# Properties predicted by machine learning for real and hypothetical materials (not first-principles results)

When interstitial H in Li3SbO4 (space group P2/c) (in the growth that favours it most) is calculated with ML-r2SCAN with HSE06 band edges (remark: further charges may be stable), the formation energy with Fermi level in mid gap is 0.4 eV. When praseodymium on the arsenic site (Pr_As) in SrGa2As2 (space group P2/m) (at the chemical potential limit most favorable to the defect) is calculated with ML-r2SCAN with HSE06 band edges (remark: further charges may be stable), the formation energy with Fermi level in mid gap is 3.1 eV. When a hydrogen interstitial defect (H_i) in Al7BN8 (space group Cm) is calculated with an ML model of the study of a defect (r2SCAN, against HSE06's band edges) (remark: further charges may be stable), the defect's formation energy in mid-gap, under the growth that favours it is 1.3 eV. We ran ML-r2SCAN with HSE06 band edges on selenium on the phosphorus site (Se_P) in Ca3AlP3 (space group Pnma) (at the chemical potential limit most favorable to the defect) (remark: further charges may be stable) and found that its formation energy with Fermi level in mid gap is 0.2 eV. When copper on the zinc site (Cu_Zn) in MgZnO2 (space group P3m1) (at the chemical potential limit most favorable to the defect) is calculated with ML-r2SCAN with HSE06 band edges (remark: further charges may be stable), the formation energy with Fermi level in mid gap is 0.8 eV. When Te on Al's site in Al2Te3 (space group Cc) (in the growth that favours it most) is calculated with ML-r2SCAN with HSE06 band edges (remark: further charges may be stable), the formation energy with Fermi level in mid gap is 1.0 eV. When magnesium on the scandium site (Mg_Sc) in Sc3IrO6 (space group R-3) is calculated with an ML model of the study of a defect (r2SCAN, against HSE06's band edges, with one trapped carrier's self-interaction removed) (remark: further charges may be stable), the defect's formation energy in mid-gap, under the growth that favours it is -1.0 eV. We ran an ML model of the study of a defect (r2SCAN+rVV10, against HSE06's band edges) on silicon on the aluminum site (Si_Al) in ScAl3Sb4 (space group P-43m) (remark: further charges may be stable) and found that its defect's formation energy in mid-gap, under the growth that favours it is 0.9 eV. When tin on the antimony site (Sn_Sb) in half-Heusler TbPtSb (at the chemical potential limit most favorable to the defect) is calculated with ML-r2SCAN with HSE06 band edges (remark: further charges may be stable), the formation energy with Fermi level in mid gap is -0.4 eV. When the oxygen self-interstitial (O_i) in Y3Lu21Br8O32 (space group P4/m) (at the chemical potential limit most favorable to the defect) is calculated with ML-r2SCAN with HSE06 band edges (remark: further charges may be stable), the formation energy with Fermi level in mid gap is 0.5 eV. We ran ML-r2SCAN with HSE06 band edges on Si on Th's site in ThSiO4 (space group I41/a) (in the growth that favours it most) (remark: further charges may be stable) and found that its formation energy with Fermi level in mid gap is 3.9 eV. When iron on the titanium site (Fe_Ti) in LiTiRhGe (space group F-43m) (at the chemical potential limit most favorable to the defect) is calculated with ML-r2SCAN with HSE06 band edges (remark: further charges may be stable), the formation energy with Fermi level in mid gap is 0.8 eV. When tungsten on the yttrium site (W_Y) in LaSmYMgO5Cl (space group P2_1/c) (at the chemical potential limit most favorable to the defect) is calculated with ML-r2SCAN with HSE06 band edges (remark: further charges may be stable), the formation energy with Fermi level in mid gap is 0.2 eV. When arsenic on the sulfur site (As_S) in PdS (space group P4_2/mmc) (at the chemical potential limit most favorable to the defect) is calculated with ML-r2SCAN with HSE06 band edges (remark: further charges may be stable), the formation energy with Fermi level in mid gap is 1.1 eV. We ran ML-r2SCAN with HSE06 band edges on a missing oxygen atom (V_O) in AgTiNbO5 (space group P2_1/m) (at the chemical potential limit most favorable to the defect) (remark: further charges may be stable) and found that its formation energy with Fermi level in mid gap is 2.3 eV. We ran ML-r2SCAN+rVV10 with HSE06 band edges on tin on the selenium site (Sn_Se) in InSe (space group R3m) (at the chemical potential limit most favorable to the defect) (remark: further charges may be stable) and found that its formation energy with Fermi level in mid gap is 1.7 eV. When magnesium on the lutetium site (Mg_Lu) in Lu3TaO7 (space group C222_1) is calculated with an ML model of the study of a defect (r2SCAN, against HSE06's band edges) (remark: further charges may be stable), the defect's formation energy in mid-gap, under the growth that favours it is 0.0 eV. When a hydrogen interstitial defect (H_i) in CaYPaO5 (space group C2/c) (at the chemical potential limit most favorable to the defect) is calculated with ML-r2SCAN with HSE06 band edges (remark: further charges may be stable), the formation energy with Fermi level in mid gap is 0.7 eV. When bismuth on the sulfur site (Bi_S) in Li4Zn3S5 (space group I-4m2) is calculated with an ML model of the study of a defect (r2SCAN, against HSE06's band edges) (remark: further charges may be stable), the defect's formation energy in mid-gap, under the growth that favours it is 2.0 eV. We ran an ML model of the study of a defect (r2SCAN, against HSE06's band edges) on selenium on the silicon site (Se_Si) in SiS2 (space group I-42d) (remark: further charges may be stable) and found that its defect's formation energy in mid-gap, under the growth that favours it is 2.1 eV. We ran ML-r2SCAN+rVV10 with HSE06 band edges on interstitial Mg in BiI3 (space group P-31m) (in the growth that favours it most) (remark: further charges may be stable) and found that its formation energy with Fermi level in mid gap is 0.4 eV. When erbium on the bismuth site (Er_Bi) in BiOF (space group P-1) (at the chemical potential limit most favorable to the defect) is calculated with ML-r2SCAN+rVV10 with HSE06 band edges (remark: further charges may be stable), the formation energy with Fermi level in mid gap is 0.8 eV. When a rubidium-on-copper antisite (Rb_Cu) in RbCuCoO2 (space group Fmmm) (at the chemical potential limit most favorable to the defect) is calculated with ML-r2SCAN with HSE06 band edges (remark: further charges may be stable), the formation energy with Fermi level in mid gap is 1.9 eV. When Cu on Zn's site in ZnMn2S3 (space group Cc) (in the growth that favours it most) is calculated with ML-r2SCAN+rVV10 with HSE06 band edges (remark: further charges may be stable), the formation energy with Fermi level in mid gap is 0.1 eV. When silicon on the gallium site (Si_Ga) in Cu2Ga2TeS3 (space group C2) (at the chemical potential limit most favorable to the defect) is calculated with ML-r2SCAN with HSE06 band edges (remark: further charges may be stable), the formation energy with Fermi level in mid gap is 0.7 eV. We ran ML-r2SCAN with HSE06 band edges on tantalum on the gallium site (Ta_Ga) in AgGa3As2Se2 (space group P-4m2) (at the chemical potential limit most favorable to the defect) (remark: further charges may be stable) and found that its formation energy with Fermi level in mid gap is 2.3 eV. We ran ML-r2SCAN+rVV10 with HSE06 band edges on lithium on the mercury site (Li_Hg) in MgHg2CdTe4 (space group I-42m) (at the chemical potential limit most favorable to the defect) (remark: further charges may be stable) and found that its formation energy with Fermi level in mid gap is 0.3 eV. We ran an ML model of the study of a defect (r2SCAN, against HSE06's band edges) on interstitial H in BaCN2 (space group I-4m2) (remark: further charges may be stable) and found that its defect's formation energy in mid-gap, under the growth that favours it is 1.5 eV. We ran an ML model of the study of a defect (r2SCAN+rVV10, against HSE06's band edges) on Cr on Ag's site in Ag2ZnGeS4 (space group Pmn21) (remark: further charges may be stable) and found that its defect's formation energy in mid-gap, under the growth that favours it is 1.5 eV. When scandium on the tungsten site (Sc_W) in V2Cu2WO11 (space group Cm) is calculated with an ML model of the study of a defect (r2SCAN, against HSE06's band edges) (remark: further charges may be stable), the defect's formation energy in mid-gap, under the growth that favours it is 2.9 eV. When nitrogen on the sulfur site (N_S) in CaB4S7 (space group Pmn2_1) (at the chemical potential limit most favorable to the defect) is calculated with ML-r2SCAN with HSE06 band edges (remark: further charges may be stable), the formation energy with Fermi level in mid gap is 1.2 eV. When rhodium on the boron site (Rh_B) in LaBO2Te (space group Cmc2_1) (at the chemical potential limit most favorable to the defect) is calculated with ML-r2SCAN with HSE06 band edges (remark: further charges may be stable), the formation energy with Fermi level in mid gap is 2.5 eV.